Estimated by a model fitted to DFT

Compound	Method	Remark	W_sep [J m⁻²]
R-3m Ti5Al2C3(0001) on R-3m Y2C(0001)	ML-estimated r2SCAN+rVV10	-	2.65
R-3c praseodymium aluminate (01-12)/I4/mmm Sr2ZnN2(001)	ML-estimated r2SCAN+rVV10	-	1.37
R-3m HgIn(10-14)/Pnma titanium monoboride (001)	ML-estimated r2SCAN+rVV10	-	2.43
P4/mmm BaNb4O6(001) on Pnnm PtO2(100)	ML-estimated r2SCAN+rVV10	this method failed a lab check: work of separation	3.13
Fm-3m tantalum carbide (100)/Fm-3m terbium arsenide (100)	ML-estimated r2SCAN+rVV10	-	1.12
P4/mbm Nb3Si2(100)/Cmc2_1 Ag2GeS3(100)	ML-estimated r2SCAN+rVV10	this method failed a lab check: work of separation	2.7
I4/mmm TiGa3(001)/P2_1/m hafnium trisulfide (001)	ML-estimated r2SCAN+rVV10	this method failed a lab check: work of separation	1.41
R-3m RbTbSe2(10-11)/I4/mmm lanthanum oxytelluride (102)	ML-estimated r2SCAN+rVV10	-	0.69
P-3m1 Zr5Te6(10-11)/I-42d zinc tin arsenide (110)	ML-estimated r2SCAN+rVV10	this method failed a lab check: work of separation	0.84
R-3c LaAlO3(10-14) on F-43m BP(110)	ML-estimated r2SCAN+rVV10	-	1.98
Fd-3m ZrW2(100) on Pm-3n Nb3Au(100)	ML-estimated r2SCAN+rVV10	-	5.95
Fm-3m sodium selenide (110)/Pm-3m scandium fluoride (110)	ML-estimated r2SCAN+rVV10	-	0.88
potassium(110)/O-ended PdCoO2(0001) stack	ML-estimated r2SCAN+rVV10	this method has passed no lab check, and failed one on pairs that react	2.74
Al(001) on YB-ended YB2(11−21) (aluminium diboride structure)	ML-estimated r2SCAN+rVV10	this method has passed no lab check, and failed one on pairs that react	2.51
I4_1/amd yttrium disilicide (103)/P4/mmm iron platinum (100)	ML-estimated r2SCAN+rVV10	-	3.46
Fd-3m dititanium carbide (111)/P6_3/mmc terbium(0001)	ML-estimated r2SCAN+rVV10	-	3.41
I4/mmm molybdenum disilicide (001)/P6_3/mmc titanium(10-10)	ML-estimated r2SCAN+rVV10	-	4.67
Pnma strontium yttrium oxide (100)/R-3m NaHoS2(0001)	ML-estimated r2SCAN+rVV10	-	0.92
Pnnm chromium tetraboride (001)/P-3m1 magnesium iodide (0001)	ML-estimated r2SCAN+rVV10	this method failed a lab check: work of separation	0.43
P6_3/mmc lanthanum(0001)/Pm-3m ErMg(110)	ML-estimated r2SCAN+rVV10	-	1.86
Imm2 copper germanium telluride (101)/I4/mcm dinickel boride (110)	ML-estimated r2SCAN+rVV10	-	2.91
Pm-3m VIr3(110) on P42/mnm MgF2(110)	ML-estimated r2SCAN+rVV10	this method failed a lab check: work of separation	0.81
R3m InSe(0001) on Imma Ca3GeO(110)	ML-estimated r2SCAN+rVV10	-	0.72
Fm-3m strontium sulfide (100)/P6_3/mmc lanthanum fluoride selenide (0001)	ML-estimated r2SCAN+rVV10	-	0.73